Properties predicted by machine learning for real and hypothetical materials (not simulated directly)

Task: estimate the ML-r2SCAN with hybrid band edges result for a-Y0.5Ta0.5O1.22N0.52 on a GaN substrate (remark: a learned potential made the glass; this method failed a lab check).
Answer: electron barrier height 0.9 eV

Task: estimate the ML-r2SCAN with HSE06's shift result for amorphous tin-tellurium-sulfur (36 at.% Sn, 35 at.% Te and 29 at.% S) (remark: a learned potential made the glass; this method failed a lab check).
Answer: predicted Tauc gap 0.5 eV